Neural-network predictions for known or invented materials:

According to ML-r2SCAN, FrGaH₄ (No. 62) has an ε(0) of 7.
According to ML-r2SCAN and r2SCAN+rVV10, CaGe3Se4 (Pm) has an ε(0) of 33.
According to ML-r2SCAN, Ca₂Ga₂SiO₆(OH)₂ (No. 121) has an ε(0) of 8.
According to ML-r2SCAN, SbO(VO4) (C2/c) has an ε(0) of 11.
According to ML-r2SCAN0, Cd₃BeTe₄ (No. 137) has an ε(0) of 10.
According to ML-r2SCAN, AcLaBr2O2 (P63cm) has an ε(0) of 14.
At the ML-r2SCAN and HSE06 level, CuGeSnO5 (P212121) shows an ε(0) of 9.
At the ML-r2SCAN and HSE06 level, Lu₄MnS₇ (No. 12) shows an ε(0) of 21.
According to ML-HSE06, La2CoMnO6 (P21/c) has an ε(0) of 23.
At the ML-r2SCAN level, Nd₂Be₂SnO₇ (No. 113) shows an ε(0) of 12.
At the ML-r2SCAN and r2SCAN+rVV10 level, AgScSe₂ (No. 62) shows an ε(0) of 20.
At the ML-HSEsol level, CsTlSe₂ (No. 5) shows an ε(0) of 10.